{"compound": "amorphous Sb69Al31 oxynitride with 24% N", "method": "ML-r2SCAN+rVV10", "remark": "a learned potential made the glass", "formation energy E_f [eV/atom]": -1.7}
{"compound": "amorphous La0.56Hf0.35Si0.09O1.72", "method": "ML-r2SCAN+rVV10", "remark": "a learned potential made the glass", "formation energy E_f [eV/atom]": -3.7}
{"compound": "amorphous W0.37Hf0.32Pb0.19Si0.12O2.18", "method": "ML-r2SCAN+rVV10", "remark": "a learned potential made the glass", "formation energy E_f [eV/atom]": -2.7}
{"compound": "amorphous Na82Nb18 oxide", "method": "ML-r2SCAN+rVV10", "remark": "a learned potential made the glass", "formation energy E_f [eV/atom]": -2.2}
{"compound": "amorphous Co64Fe26Ta5W5", "method": "ML-r2SCAN", "remark": "a learned potential made the glass", "formation energy E_f [eV/atom]": 0.1}
{"compound": "amorphous Al0.71Hf0.25W0.04O1.69", "method": "ML-r2SCAN+rVV10", "remark": "a learned potential made the glass", "formation energy E_f [eV/atom]": -3.3}
{"compound": "amorphous Ta55Hf31Zr14 oxide", "method": "ML-r2SCAN+rVV10", "remark": "a learned potential made the glass", "formation energy E_f [eV/atom]": -3.3}
{"compound": "amorphous Fe0.82P0.15W0.03", "method": "ML-r2SCAN", "remark": "a learned potential made the glass", "formation energy E_f [eV/atom]": 0.0}